Estimates, from a fitted model

Columns: ML-estimated C44 [GPa]; ML-estimated bulk modulus [GPa]
K₂AgBiCl₁.₅F₄.₅ = 10.8 35.5
CsZnF₃ = 22.3 43.3
K₂Cr₈S₁₃ = 39.4 68
Ba3Al2(GeO4)3 = 45.1 93
Fe0.855Co0.095O = 50.0 164
Dy₀.₈₅Y₀.₁₅Sb = 28.9 64
PrNi10Mo2 (I4/mmm) = 78 181
TiSi₅H₄O₁₀ = 13.8 25.4
cubic Au₀.₉₈Zr₀.₀₂ (Fm-3m, no. 225) = 37.3 172
CuNb = 78 162
V₀.₇Cr₀.₃ = 46.8 187
Sr₀.₉₇Ba₀.₀₃O = 55 91
CdSe₂S₃ = 15.2 24.9
Ni₄GeC = 59 194
Au₀.₉₈Ge₀.₀₂ = 35.2 169
EuIF = 16.4 35.0